Estimated by a model fitted to DFT

* zinc-blende GaAs in F-43m, F on As's site next to O on As's site: ML-predicted HSE complex binding energy (neutral pair from neutral constituents, positive if bound) 0.98 eV
* corundum (Al₂O₃), Fe_Al–N_O: surrogate HSE complex binding energy (neutral pair from neutral constituents, positive if bound) 0.58 eV
* antiferrodistortive SrTiO₃, Cu_Ti–Zr_Sr: surrogate HSE complex binding energy (neutral pair from neutral constituents, positive if bound) 5.01 eV
* monoclinic HfO2 in P21/c, Ba on Hf's site next to interstitial N: estimated HSE complex binding energy (Ba_Hf′′ + Nᵢ• ⇌ (Ba_Hf-Nᵢ)′, positive if bound) 1.45 eV